Within ML-r²SCAN+rVV10, Zn(0001) on MoO3(100) (molybdite structure) (remark: this method failed a lab check) is found to have a reversible work per unit area to separate the interface into two free surfaces of 0.57 J/m^2.
P4132 Ta3Al2C(100) on Fm-3m MgO(100), fit 2 was studied in ML-r²SCAN+rVV10 with HSE06 band edges (remark: this method failed a lab check), where its Schottky barrier height for electrons equals 2.43 eV.